compound	symmetry	system	method	remark	result
Cs2K2Y2Mg3Sc3	P2/m	-	ML-r2SCAN	-	estimated VBM–CBM gap 0.0 eV
La-Pt-P glass (32 at.% Pt and 13 at.% P, balance La)	-	-	ML-r2SCAN	a learned potential made the glass	density (d) 8.9 g/cm^3
B2O16S4Zn	No. 14	-	ML-r2SCAN	-	isotope-pure κph at T = 300 K, averaged over directions (BTE, r2SCAN) 1.5 W m⁻¹ K⁻¹
MgGaF5	C2221	S on F's site	ML-r²SCAN with HSE06 band edges	further charges may be stable	acceptor ionization energy (-/0) 5.3 eV
Ta3Si–a-SiO2 interface	-	-	ML-r2SCAN	a learned potential made the glass; this method failed a lab check	metal gate effective work function 4.1 eV
Mg3O16V7	No. 166	-	ML-HSE06	-	estimated VBM–CBM gap 1.5 eV
Pd(111) on top of MnP-structured PdSi(111)	-	-	ML-r²SCAN+rVV10	this method failed a lab check	work of separation (WoS) 3.8 J m-2
BClMg2N2	No. 15	-	ML-r2SCAN	-	electronic part of the relative permittivity (εel) 3.3
La2Pt	Pnma	-	ML-r2SCAN	-	estimated VBM–CBM gap 0.0 eV
HHgSc	No. 131	-	ML-r2SCAN	-	room-temperature resistivity 24 micro-ohm cm
Er2Hf2Se2S5	C2/c	-	ML-r2SCAN	-	bulk modulus 38 GPa
Cu2SnZr2	No. 127	-	ML-r2SCAN	-	shear modulus 64 GPa
amorphous SiC1.564 (2.176 g/cm3)	-	-	ML-r²SCAN+rVV10	a learned potential made the glass	formation energy relative to the pure elements 0.5 eV/atom
cubic BaTe(100)/tetragonal CuInSe2(110)	-	-	ML-r²SCAN+rVV10	this method failed a lab check	work of interfacial separation 0.4 J m-2
KTaO3/Ba0.5Pb0.5ZrO3 on KNbO3(001)	-	-	an ML model of a dielectric-dependent hybrid+SOC	this method failed a lab check	valence band offset ΔEv (positive if lower in the second layer) -0.9 eV
Rb3GaI2Cl4	I213	(111) surface	ML-r²SCAN+rVV10	-	ionization energy 5.9 eV
P4Se8Si	No. 216	Se-on-Si antisite defect (Se_Si), at the defect's most favorable μ limit	ML-r²SCAN+rVV10 with HSE06 band edges	further charges may be stable	formation energy ΔEf with the Fermi level at the center of the bandgap 0.8 eV
LuTaOs4	P6mm	-	ML-r2SCAN	-	estimated VBM–CBM gap 0.0 eV
CF3NaO3S	No. 148	-	ML-r²SCAN+rVV10	-	electron effective mass m* 0.8 mₑ
Pt13Se2(212) slab	No. 2	-	ML-r2SCAN	-	WF 5.4 eV
Sr6Ti4Ru2O17	P3m1	-	ML-PBEsol+U	without LO-TO splitting	highest optical phonon frequency at Γ 817 cm-1
fcc Cu	-	dilute Ni dopant	ML-r2SCAN	-	solution energy referenced to the solute's elemental chemical potential 0.1 eV
Ba6GeO12Ti2	No. 167	-	ML-r2SCAN	-	bulk modulus 103 GPa
Ga4Nb5Pt(110) slab	No. 123	-	ML-RPBE	-	CO adsorption energy (RPBE) -1.9 eV